Task: estimate the ML-r²SCAN+rVV10 with HSE06 band edges result for a silver-on-lead substitution in PbSe (lead monoselenide) (Fm$\bar{3}$m) (at the defect's most favorable μ limit) (remark: further charges may be stable).
Answer: E$_{form}$ (E$_{F}$ at midgap) -0.08 eV

Q: What does ML-r²SCAN and HSE06 give for BeB12H12 (R-3)?
A: The high-frequency dielectric constant is 2.75.

Q: What does ML-hybrid DFT (HSE06) give for Sr2ScTaGe2O10 (P-1)?
A: The high-frequency dielectric constant is 3.47.

Task: estimate the ML-DFT (r2SCAN) result for Ta9AlIn3Fe4 (P21/c).
Answer: formation energy 0.00 eV/atom

Q: What does ML-DFT (r2SCAN) give for the SrCo$_{2}$H$_{6}$ (101) surface (Pmma)?
A: The workfunction is 3.43 eV.

Task: estimate the ML-r²SCAN+rVV10 result for monolayer SnO on Pt(110).
Answer: unrelaxed work of adhesion 2.98 J m⁻²

Q: What does ML-DFT (r2SCAN) give for the Mg$_{2}$ZnAs$_{2}$ (0001) surface (P3m1)?
A: The IP is 4.33 eV.

Task: estimate the ML-HSE06 with spin–orbit coupling result for the interface of In$_{0.75}$Al$_{0.25}$As$_{0.3125}$P$_{0.125}$Sb$_{0.5625}$ with Hg$_{0.3125}$Cd$_{0.4375}$Mg$_{0.25}$Te, (001) orientation, at the in-plane lattice constant of CdTe (remark: this method failed a lab check).
Answer: conduction-band edge of Hg$_{0.3125}$Cd$_{0.4375}$Mg$_{0.25}$Te above that of In$_{0.75}$Al$_{0.25}$As$_{0.3125}$P$_{0.125}$Sb$_{0.5625}$ 0.34 eV